{"formula": "BaWO₄", "sg": "I4₁/a, No. 88", "case": "substitutional Po on the O site", "xc": "ML-r2SCAN with HSE06 band edges", "remark": "further charges may be stable", "(0/-) charge transition level above the VBM [eV]": 4.65}
{"formula": "BaP(SnO3)F", "sg": "P-6", "case": "N on O's site", "xc": "ML-hybrid DFT (HSE06)", "remark": "further charges may be stable", "(0/-) charge transition level above the VBM [eV]": 0.99}